Al₂HfO₅ in Cmcm by ML-DFT-HSE06 → αel 8.9 Å³ per formula unit
FeCoCuBi₄O₁₁ in P1 by ML-DFT-HSE06 → maximum local moment m_max 3.89 μ_B